Properties predicted by machine learning for possibly hypothetical materials (not calculations):

AsUO in P4/nmm, (001)-oriented surface by ML-r2SCAN+rVV10 => vacuum work function 4.57 eV